# Machine-learning estimates for possibly hypothetical materials (not calculations)

an ML model of a calculation of effective masses (r²SCAN on HSE06's structure, without spin-orbit coupling) predicts that Ni$_{2}$HfO$_{4}$ (Pbam, No. 55) has an average effective mass of holes of 2.5 m₀.
ML-r²SCAN+rVV10 predicts that Rb₅Tl₅Sn₅Te₆Se₉ (P1) has a hole eff. mass of 1.7 m₀.
ML-r²SCAN+U predicts that Cd$_{4}$OSi$_{8}$ (Cc, No. 9) has a hole eff. mass of 0.5 m₀.
ML-r²SCAN+U predicts that MgU$_{2}$V$_{2}$Cd$_{6}$O$_{18}$ (R$\bar{3}$, No. 148) has a hole eff. mass of 4 m₀.
ML-r²SCAN+rVV10 predicts that Rb$_{2}$ZrSc$_{2}$S$_{6}$ (C2/m, No. 12) has a hole eff. mass of 0.7 m₀.
ML-r2SCAN gives calcium tantalum oxynitride (CaTaO$_{2}$N) (P2$_{1}$/c, No. 14) a hole eff. mass of 0.9 m₀.
ML-r²SCAN+rVV10 gives Sb18H22Br4Hg2S2 (P-1) a hole eff. mass of 1.1 m₀.
ML-r2SCAN predicts that WTi$_{2}$O$_{6}$ (P2$_{1}$, No. 4) has a hole eff. mass of 5 m₀.
ML-r²SCAN+rVV10 predicts that BiSiSe$_{3}$ (P$\bar{3}$1m, No. 162) has a hole eff. mass of 0.6 m₀.
ML-r²SCAN+rVV10 gives NaPrTe2 (Fd-3m) a hole eff. mass of 0.7 m₀.
ML-r²SCAN+rVV10 gives Cs$_{2}$AgAlCl$_{6}$ (Fm$\bar{3}$m, No. 225) a hole eff. mass of 1.2 m₀.
ML-r2SCAN gives Ag2ZnRhF7 (Imma) a hole eff. mass of 10 m₀.
ML-r²SCAN+rVV10 gives NpZnCdAuCl10 (P3c1) a hole eff. mass of 9 m₀.
ML-r²SCAN+rVV10 gives GeSi$_{2}$S$_{6}$ (I$\bar{4}$2d, No. 122) a hole eff. mass of 1.9 m₀.
ML-r²SCAN+U predicts that barium nickelate (P6₃mc) has a hole eff. mass of 3.1 m₀.
ML-r²SCAN+rVV10 predicts that C$_{10}$H$_{12}$O$_{3}$N$_{2}$ (P1, No. 1) has a hole eff. mass of 8 m₀.